In place of calculations or measurements, all entries below give a machine-learned model's estimate of what the named method would yield. Some random noise has been added.

In the case of $\mathrm{Ge_{Hf}}$–$\mathrm{V_{O}}$ in ordered Hf$_{0.5}$Zr$_{0.5}$O$_2$ (Pc, no. 7, ordered arrangement of the alloy atoms), the E$_b$ for neutral defects (isolated defects minus complex) from surrogate DFT-HSE06 is about 0.9 eV.
With exchange and correlation described by surrogate DFT-HSE06, the binding energy of the complex (energy cost of separating the pair) for neutral defects for a nearest-neighbor Sb<sub>P</sub>–Se<sub>P</sub> pair in ZB indium(III) phosphide is -0.1 eV.
In this work, the binding energy (positive if they attract) (between neutral defects) for a nearest-neighbor Li_Si–Cᵢ pair in zinc-blende Si₀.₅Ge₀.₅ (alloy with ordered site occupancy) at the surrogate DFT-HSE06 level is 2.31 eV.
The surrogate r2SCAN+rVV10 work of separation (relaxed, with the impurity staying on whichever surface gives the lower energy) for the Rh(111)-on-MnP-type PtSi(011) interface carrying 3.2e14 atoms/cm² of O (remark: this method has passed no lab check, and failed one on pairs that react) is 2.4 J m⁻².
